Rough figures, taken from calculations and perturbed at random

- monoclinic Ga₂O₃, carbon–lithium complex (C_O–Liᵢ): approximate HSE06 hybrid DFT (remark: the host may rearrange around C_O–Li_i(+4)) E_bind (> 0 is attractive) for C_O (q = +3) + Liᵢ (q = +1) -> (C_O–Liᵢ) (q = +4) -0.74 eV
- corundum (Al₂O₃), carbon–carbon complex (C_Al–C_Al): approximate HSE06 hybrid DFT E_bind (> 0 is attractive) for C_Al (q = +2) + C_Al (q = +2) -> (C_Al–C_Al) (q = +4) 0.38 eV
- ordered Hf₀.₅Zr₀.₅O₂ (Pc), lanthanum–scandium complex (La_Hf–Sc_Hf), atomically ordered alloy: approximate HSE06 hybrid DFT (remark: the host may rearrange around La_Hf–Sc_Hf(+2); the host may rearrange around La_Hf(+1); the host may rearrange around Sc_Hf(+1)) E_bind (> 0 is attractive) for La_Hf (q = +1) + Sc_Hf (q = +1) -> (La_Hf–Sc_Hf) (q = +2) 0.6 eV
- baddeleyite (ZrO₂), germanium–nitrogen complex (Ge_Zr–N_O): approximate HSE06 hybrid DFT E_bind (> 0 is attractive) for Ge_Zr (q = -2) + N_O (q = -1) -> (Ge_Zr–N_O) (q = -3) -0.19 eV